Machine-learning estimates, not calculations

[surrogate r²SCAN+rVV10] Ce (001)/Mo-terminated CuAl2-type Mo2B (001) interface (remark: this method has passed no lab check, and failed one on pairs that react): interfacial work of separation = 3.7 J/m^2
[surrogate r²SCAN+rVV10] Ca (001)/tugarinovite-type MoO2 (100) interface (remark: this method has passed no lab check, and failed one on pairs that react): interfacial work of separation = 2.44 J/m^2
[surrogate r²SCAN+rVV10] MgAg (110) on top of InGaO3 (0001) (remark: this method failed a lab check: work of separation): interfacial work of separation = 1.95 J/m^2
[surrogate r²SCAN+rVV10] LaOS (201) on top of Tl2O (0001): interfacial work of separation = 0.42 J/m^2
[surrogate r²SCAN+rVV10] Cu2ZnSnSe4 (001) on top of cubic PbTiO3 (100): interfacial work of separation = 1.22 J/m^2
[surrogate r²SCAN+rVV10] Cu (111) on top of TiS2 (0001) (remark: this method failed a lab check: work of separation): interfacial work of separation = 1.57 J/m^2
[surrogate r²SCAN+rVV10] MgAg (110) on top of Zr3AlN (010): interfacial work of separation = 2.8 J/m^2
[surrogate r²SCAN+rVV10] Ti2N (110) on top of Ca3GeO (110) (remark: this method failed a lab check: work of separation): interfacial work of separation = 1.53 J/m^2